crystal	functional	remark	result
amorphous Si0.46Ta0.35Mg0.19O1.985	an ML model of a learned potential	-	volumetric mass density 4.3 g/cm³
amorphous Hf40Ta32Si21Cu7 oxide	ML-r2SCAN	a learned potential made the glass	static dielectric constant 14